Wherever a method is named below, the value is a machine-learned estimate of what it would give, not a calculation or measurement. Some random noise has been added.

If surrogate DFT-r2SCAN is used for an extra Mn atom between lattice sites at the interface of SiGe(110) with an overlayer of TiSi2 (remark: an idealized interface), the resulting segregation energy (final minus initial energy as the dopant leaves the semiconductor interior for the best interface site) is -2.3 eV.
The surrogate DFT-HSE06 data give the sequential binding energy (energy with which the preformed neutral cluster holds one further neutral interstitial) for an extra Co atom between lattice sites attached to a single Si3V defect in diamond-cubic Ge (Fd-3m) as about 4.4 eV.
Here the binding energy (positive if they attract) (between neutral defects) for a vacancy–antimony defect pair (V_Al–Sb_As) in B3 AlAs is given by surrogate DFT-HSE06 as about 1.1 eV.
The predicted dopant segregation energy (positive if the dopant prefers the semiconductor interior to every interface site) for C at an interstitial site at the boundary between Si(111) and a film of Yb (remark: an idealized interface), using surrogate DFT-r2SCAN, is -0.9 eV.
When a complex of a sodium interstitial defect and a vanadium interstitial defect in zinc blende Si0.5Ge0.5 (F-43m, ordered arrangement of the alloy atoms) is treated with surrogate DFT-HSE06, the Eb (energy released on pairing) for neutral defects is 1.3 eV.
In the surrogate DFT-r2SCAN description of the S-on-Si substitution placed at the Ni2Si (Co2Si type)-on-SiGe(001) interface (remark: an idealized interface), the interfacial segregation energy (energy at the preferred interface site, taking the semiconductor interior as zero) is -1.7 eV.
Surrogate DFT-HSE06 | a substitutional Ge dopant paired with a substitutional Mo dopant in diamond cubic elemental silicon (Fd-3m) | binding energy for neutral defects (> 0 is attractive) | 0.1 eV
The short answer is that the surrogate r²SCAN+rVV10 relaxed film-substrate work of separation for the TiN(001)/ReB2(11-20) (rhenium diboride structure) stack with 8.0e14 F atoms per square centimetre between the layers (remark: this method has passed no lab check, and failed one on pairs that react) is about 1.2 J m-2.
The surrogate DFT-r2SCAN functional places the segregation energy per atom (most stable interface position minus a position inside the semiconductor) for a single C interstitial at the interface of Si(001) with an overlayer of TiRu (remark: an idealized interface) at -2.3 eV.
Using surrogate r²SCAN+rVV10, we find that the relaxed work of separation (impurity left on the energetically preferred surface) for a film of Ir(111) on Sr-terminated SrHfO3(010) (orthorhombic perovskite structure) with S at 1/2 monolayer coverage at the interface (remark: this method failed a lab check: a work of adhesion's change between two substrates) is 0.8 J m-2.
If you need the total complex binding energy (summed formation energies of the neutral constituents minus that of the neutral cluster) for a vacancy decorated with one Sb and one Mg on adjacent substitutional sites in Ge, surrogate DFT-HSE06 gives 3.5 eV.
In the surrogate DFT-r2SCAN description of interstitial F at the Pt2Si (ThH2 type)/Si(110) interface (remark: an idealized interface), the segregation energy per dopant atom is about -0.7 eV.
Surrogate r²SCAN+rVV10 predicts the relaxed separation work for Mo(110) bonded to Sr-terminated SrHfO3(010) (orthorhombic perovskite structure) with O at a dose of 9.0e14 cm^-2 in between (remark: this method failed a lab check: a work of adhesion's change between two substrates) to be 1.37 J m-2.
